Surrogate-model predictions

Within surrogate HSE06, Ag substituting for C paired with a La_Si substitution in 4H-SiC (remark: shallow levels aren't counted) is found to have an energy of the +2/+1 transition above the valence band top of 0.66 eV.
Within ML-predicted HSE06, a nearest-neighbor pair of a C_Hf substitution and arsenic in place of one hafnium atom in HfO2 [Pca21] (remark: shallow levels aren't counted) is found to have a ε(-5/-7) above the valence band maximum of 5.48 eV.
Tin substituting for aluminum beside calcium on the aluminum site in alpha-Al2O3 was studied in ML-estimated HSE06 (remark: shallow levels aren't counted), where its transition level above valence band (0/-2) equals 6.21 eV.